Approximate values from a learned model for materials that may not exist:

Within ML-r²SCAN, LuNiSb (P-62m, no. 189) is found to have an Im ε_inter at ħω = 1.25 eV of 20.1.

CrW3AuS10 (I4mm, no. 107) was studied in ML-r2SCAN+rVV10, where its Im ε_inter at ħω = 1.25 eV equals 4.34.

Within ML-r²SCAN, Sb5Au5Zn2 (C2/m, no. 12) is found to have an Im ε_inter at ħω = 1.25 eV of 37.2.

La3Si2GePd6Pt3 (Cmcm, no. 63) was studied in ML-r²SCAN, where its Im ε_inter at ħω = 1.25 eV equals 26.2.

GdRh3C (Pm-3m, no. 221) was studied in ML-r²SCAN, where its Im ε_inter at ħω = 1.25 eV equals 21.4.

Within ML-r²SCAN, BaRh2Sn5 (Immm) is found to have an Im ε_inter at ħω = 1.25 eV of 33.1.

Within ML-r²SCAN, Hf4SnC2Te (P-6m2, no. 187) is found to have an Im ε_inter at ħω = 1.25 eV of 25.0.

Within ML-r²SCAN, Cu13Si3 (Pbam, no. 55) is found to have an Im ε_inter at ħω = 1.25 eV of 16.2.

Within ML-r²SCAN, Ti2PtNb8 (C2/m, no. 12) is found to have an Im ε_inter at ħω = 1.25 eV of 44.7.

Pu16Fe21Ge24Ru7 (P4/mbm, no. 127) was studied in ML-r²SCAN, where its Im ε_inter at ħω = 1.25 eV equals 30.5.

Within ML-r²SCAN, Ca3Al2InGa3Co3 (Imm2, no. 44) is found to have an Im ε_inter at ħω = 1.25 eV of 27.8.

Within ML-r²SCAN, Ti2Ga12AgRh15 (P4/mmm) is found to have an Im ε_inter at ħω = 1.25 eV of 26.3.

LaY2In2Ga2Rh (Amm2, no. 38) was studied in ML-r²SCAN, where its Im ε_inter at ħω = 1.25 eV equals 27.6.

Within ML-r²SCAN, SrCo2GaO (P4/mmm, no. 123) is found to have an Im ε_inter at ħω = 1.25 eV of 19.6.

Y7Mg3Re3Ge7 (I4, no. 79) was studied in ML-r²SCAN, where its Im ε_inter at ħω = 1.25 eV equals 18.6.

Within ML-r2SCAN+rVV10, BiSb11 (P3m1) is found to have an Im ε_inter at ħω = 1.25 eV of 64.

Within ML-r²SCAN, BiIr4Se8 (C2/m, no. 12) is found to have an Im ε_inter at ħω = 1.25 eV of 6.8.

YTaO (P4/nmm, no. 129) was studied in ML-r²SCAN, where its Im ε_inter at ħω = 1.25 eV equals 17.5.

Ca4BiAsN (I4mm, no. 107) was studied in ML-r2SCAN+rVV10, where its Im ε_inter at ħω = 1.25 eV equals 3.43.

V6AlGa (Pm-3, no. 200) was studied in ML-r²SCAN, where its Im ε_inter at ħω = 1.25 eV equals 34.4.

Within ML-r²SCAN, Pd2Pt11 (I-43m) is found to have an Im ε_inter at ħω = 1.25 eV of 35.4.

Within ML-r²SCAN, HfTi3H7C11 (Fm-3m, no. 225) is found to have an Im ε_inter at ħω = 1.25 eV of 9.5.

Zr2TaCo3 (P-3m1, no. 164) was studied in ML-r²SCAN, where its Im ε_inter at ħω = 1.25 eV equals 18.1.

Within ML-r²SCAN, Y2MgNi2Ag3Au (P4/nmm, no. 129) is found to have an Im ε_inter at ħω = 1.25 eV of 21.7.